Rough figures, taken from calculations and perturbed at random

crystal; symmetry; case; method; remark; result
alpha-Al2O3; -; Ga_Al-N_O pair; approximate HSE06; -; ε(+3/+2) above the valence band maximum 0.9 eV
monoclinic HfO2; P21/c; Ca on Hf's site next to W on Hf's site; approximate HSE06; the host may rearrange around Ca_Hf–W_Hf(+2); thermodynamic +2/0 level above the valence band 0.54 eV